Estimates from a network trained on simulations for known or invented materials (not calculations).

Formula, Space group, Case, Method, WF [eV]
hexagonal Al5V2C5, P6_3/mmc, (0001) slab, ML-r2SCAN, 3.27
orthorhombic Nb4B3Sr2, Cmcm, (010) slab, ML-r2SCAN, 3.00